{"compound": "orthorhombic lithium thioindate", "system": "(0 1 0) face, from the bulk band edges", "method": "ML-r²SCAN", "ionization energy [eV]": 6.67}
{"compound": "Sr2PdSnO6", "space_group": "P2_1/c, no. 14", "system": "(1 0 0) face, from the bulk band edges", "method": "ML-HSE06", "ionization energy [eV]": 7.11}
{"compound": "CaMgTa4O12", "space_group": "P63", "system": "(11-20) surface, from the bulk band edges", "method": "ML-HSE06", "ionization energy [eV]": 8.85}
{"compound": "AgLuCr2O8", "space_group": "I-4m2, no. 119", "system": "(1 0 0) face, from the bulk band edges", "method": "ML-HSE06", "ionization energy [eV]": 7.72}
{"compound": "Al2PbS4", "space_group": "Cccm, no. 66", "system": "(0 1 1) face, from the bulk band edges", "method": "ML-r²SCAN", "ionization energy [eV]": 6.83}
{"compound": "hafnium silicate", "space_group": "I4_1/amd, no. 141", "system": "(1 1 0) face, from the bulk band edges", "method": "ML-HSE06", "ionization energy [eV]": 9.40}
{"compound": "thallium calcium bromide", "space_group": "Pnma, no. 62", "system": "(1 0 2) face, from the bulk band edges", "method": "ML-r2SCAN+rVV10", "ionization energy [eV]": 6.74}
{"compound": "CaBi4Te7", "space_group": "P-3m1", "system": "(01-11) surface, from the bulk band edges", "method": "ML-HSE06", "ionization energy [eV]": 5.05}